Estimated by a model fitted to DFT

The nearest-neighbour configuration of substitutional W on the Hf site and a vacant O site in polar orthorhombic HfO2 was studied in ML-predicted HSE06 (remark: shallow levels aren't counted), where its energy of the +3/+2 transition above the valence band top equals 3.12 eV. A F atom occupying a C site paired with Pt on the Si site in 4H-SiC was studied in ML-estimated HSE06 (remark: shallow levels aren't counted), where its +1/0 level relative to the VBM equals 1.43 eV.